A (111)-oriented surface of monoclinic Ni8Zn3Ga3Sn10 in P2 was studied in ML-r²SCAN, where its hydrogen adsorption energy calculated with the r²SCAN functional equals -0.34 eV. Within ML-r²SCAN with hybrid band edges, the a-B0.9Ta0.1O1.6–4H-SiC interface (remark: a learned potential made the glass; this method failed a lab check) is found to have a conduction-band edge of B0.9Ta0.1O1.6 above that of 4H-SiC of 2.32 eV. Within ML-r²SCAN, orthorhombic BaSrAl4O8 in Imm2 is found to have a formation energy per atom of -3.34 eV atom⁻¹. Within ML-r²SCAN with HSE06 band edges, the P_i defect in tetragonal MgGa3GeP5 in I-42d (remark: further charges may be stable) is found to have a (+/0) level relative to the valence band maximum of 0.93 eV.